| Crystal | Theory | Remark | Result |
|---|---|---|---|
| La0.8Mg0.2S1.4/GaN stack | ML-r2SCAN with hybrid band edges | a learned potential made the glass; this method failed a lab check | Ec(La0.8Mg0.2S1.4) - Ec(GaN) 1.07 eV |
| Si0.7Ga0.3O1.85/1L-WSe2 stack | ML-r2SCAN with hybrid band edges | a learned potential made the glass; this method failed a lab check | Ec(Si0.7Ga0.3O1.85) - Ec(WSe2) 1.00 eV |
| BeO/1L-MoSe2 stack | ML-r2SCAN with hybrid band edges | a learned potential made the glass; this method failed a lab check | Ec(BeO) - Ec(MoSe2) 3.61 eV |
| Hf2Sm2O7/GaN stack | ML-r2SCAN with hybrid band edges | a learned potential made the glass; this method failed a lab check; 4f levels left out | Ec(Hf2Sm2O7) - Ec(GaN) 1.65 eV |
| Y0.7Mg0.3O1.35/1L-WSe2 stack | ML-r2SCAN with hybrid band edges | a learned potential made the glass; this method failed a lab check | Ec(Y0.7Mg0.3O1.35) - Ec(WSe2) 2.69 eV |
| Si2Nb2O9/4H-SiC stack | ML-r2SCAN with hybrid band edges | a learned potential made the glass; this method failed a lab check | Ec(Si2Nb2O9) - Ec(4H-SiC) 0.45 eV |
| Nb0.8Y0.2O2.3/GaN stack | ML-r2SCAN with hybrid band edges | a learned potential made the glass; this method failed a lab check | Ec(Nb0.8Y0.2O2.3) - Ec(GaN) 0.94 eV |
| Ta0.8Al0.2O2.3/SiGe stack | ML-r2SCAN with hybrid band edges | a learned potential made the glass; this method failed a lab check | Ec(Ta0.8Al0.2O2.3) - Ec(SiGe) 1.07 eV |